Sc2Zr3Sn4 (P2_1/c) / ML-DFT (r2SCAN) / reflectance (450 nm) 43.1 %
Y3SiC (Pm-3m) / ML-DFT (r2SCAN) / reflectance (450 nm) 39.7 %
BaCuAlB2 (I-4m2) / ML-DFT (r2SCAN) / reflectance (450 nm) 41.5 %
Ti2Ni3Rh3 (Pmmm) / ML-DFT (r2SCAN) / reflectance (450 nm) 67.5 %
La2ZrNi (P4/mmm) / ML-DFT (r2SCAN) / reflectance (450 nm) 59.4 %
Ti3Cr3Ge4 (Amm2) / ML-DFT (r2SCAN) / reflectance (450 nm) 47.5 %
Ba2Ag2Ga3 (C2/m) / ML-DFT (r2SCAN) / reflectance (450 nm) 51.3 %
Ca5Sn12Ge4Sb4 (P-3m1) / ML-DFT (r2SCAN) / reflectance (450 nm) 58.1 %
CaMoFe4 (F-43m) / ML-DFT (r2SCAN) / reflectance (450 nm) 56.2 %
CaY2SiGe2Ru6 (P-4) / ML-DFT (r2SCAN) / reflectance (450 nm) 44.1 %
ordered Hf0.25Zr0.75Pd3 (P4/mmm) / ML-DFT (r2SCAN) / reflectance (450 nm) 63.7 %
La3In2CoIr2Sn (P-1) / ML-DFT (r2SCAN) / reflectance (450 nm) 49.5 %
ScIn8Ge2 (P-6) / ML-DFT (r2SCAN) / reflectance (450 nm) 77.6 %
YNiZn3 (P2_1/m) / ML-DFT (r2SCAN) / reflectance (450 nm) 54.9 %
TiVMo2 (P4/mmm) / ML-DFT (r2SCAN) / reflectance (450 nm) 57.0 %
CoNiTiGa (F-43m) / ML-DFT (r2SCAN) / reflectance (450 nm) 49.6 %
In2Ca3 (Fdd2) / ML-DFT (r2SCAN) / reflectance (450 nm) 54.6 %
Li9Hf6Al6Cr (P-62m) / ML-DFT (r2SCAN) / reflectance (450 nm) 53.0 %
CdCaPt2Si4 (P-4) / ML-DFT (r2SCAN) / reflectance (450 nm) 45.2 %
Ba2Rh3AuGa4 (P-4m2) / ML-DFT (r2SCAN) / reflectance (450 nm) 53.4 %
CuFe3Pd2Se8 (R3m) / ML-DFT (r2SCAN) / reflectance (450 nm) 44.0 %
YbDy3Ir4O14 (C2) / ML-DFT (r2SCAN) / reflectance (450 nm) 19.4 %
Ca2Rh4PbSi3 (P-4m2) / ML-DFT (r2SCAN) / reflectance (450 nm) 48.6 %
Hf4NC5 (C2/m) / ML-DFT (r2SCAN) / reflectance (450 nm) 36.9 %
Ca2La2YZnPd8 (P4/mbm) / ML-DFT (r2SCAN) / reflectance (450 nm) 45.5 %
BaZr6In4Ni2 (P1) / ML-DFT (r2SCAN) / reflectance (450 nm) 50.6 %
Ti2MnCu2Cd2 (I4/mmm) / ML-DFT (r2SCAN) / reflectance (450 nm) 53.1 %
IrAgIn4 (I4/mcm) / ML-DFT (r2SCAN) / reflectance (450 nm) 52.4 %
Hf2Bi7Rh9S7 (P-6) / ML-DFT (r2SCAN) / reflectance (450 nm) 46.0 %
CoAuTe2 (R-3m) / ML-DFT (r2SCAN) / reflectance (450 nm) 39.8 %
Ag2Sn3 (C2/m) / ML-DFT (r2SCAN) / reflectance (450 nm) 76.1 %
SrYS (Pnma) / ML-DFT (r2SCAN) / reflectance (450 nm) 27.8 %